formula & space group & theory & ΔEf [eV/atom] \\
\hline
Sr2RuClO6 & R-3 & ML-r2SCAN+rVV10 & -1.94 \\
GaB2P3 & Cmmm & ML-DFT-r2SCAN & -0.20 \\
Li2Ti7VSe16 & C2/m, monoclinic & ML-DFT-r2SCAN & -1.30 \\
Ti7C3Cl10 & P-1, triclinic & ML-r2SCAN+rVV10 & -1.67 \\